Machine-learning estimates, not calculations

Cmcm YSi(001) on P63/m Si3N4(10-10) by ML-estimated r2SCAN+rVV10 (remark: this method failed a lab check: work of separation) => ideal work of separation 2.42 J m⁻²
SrO(100) (Fm3̄m) on ZrSe₃(101) (P2₁/m) by ML-estimated r2SCAN+rVV10 => ideal work of separation 0.42 J m⁻²
Pm-3m KMgF3(110) on P-4m2 InGaP2(112) [zincblende (110)] by ML-estimated r2SCAN+rVV10 => ideal work of separation 0.84 J m⁻²
Bi₂Se₃(0001) (R3̄m) on KInTe₂(100) (I4/mcm) by ML-estimated r2SCAN+rVV10 => ideal work of separation 0.23 J m⁻²